Properties predicted by machine learning for possibly hypothetical materials (not simulated directly):

## trigonal YCoSeO6 (P-31c)
ML-r2SCAN+U results
longitudinal sound velocity: 7.4 km s⁻¹

## tetragonal SrHfSb (P4/nmm)
ML-r2SCAN+rVV10 results
longitudinal sound velocity: 3.7 km s⁻¹

## monoclinic Y4AgTe2Se (P2/m)
ML-r2SCAN+rVV10 results
longitudinal sound velocity: 4.2 km s⁻¹

## trigonal AgBi2 (P31m)
ML-r2SCAN+rVV10 results
longitudinal sound velocity: 2.5 km s⁻¹

## monoclinic NdNbO4 (P2/c)
ML-r²SCAN results
longitudinal sound velocity: 6.2 km s⁻¹

## tetragonal Zn2NbSn (I4/mmm)
ML-r²SCAN results
longitudinal sound velocity: 5.0 km s⁻¹

## SrMg4P2Se4 (C2/c)
ML-r2SCAN+rVV10 results
longitudinal sound velocity: 4.8 km s⁻¹

## rhombohedral Li2La3Cd3Au3 (R3m)
ML-r²SCAN results
longitudinal sound velocity: 3.1 km s⁻¹

## BaAg4Cl12 (Im-3m)
ML-r²SCAN results
longitudinal sound velocity: 4.0 km s⁻¹

## Ti4AlSn2Sb8Te22 (P1)
ML-r²SCAN results
longitudinal sound velocity: 2.6 km s⁻¹

## CaNdY6Cu2Ni7 (P4/mmm)
ML-r²SCAN results
longitudinal sound velocity: 4.3 km s⁻¹

## CaCuNi2F8 (Cmmm)
ML-r2SCAN+U results
longitudinal sound velocity: 5.8 km s⁻¹